# Output of a DFT surrogate for possibly hypothetical materials (not calculations)

With ML-r2SCAN, we obtain for TlNaO2 [#122] a net moment of 0.000 μB/atom. Calculations on Ba8MgGa2 [C2/m] with ML-r2SCAN+rVV10 yield a formation energy with spin-orbit coupling of -0.17 eV/atom.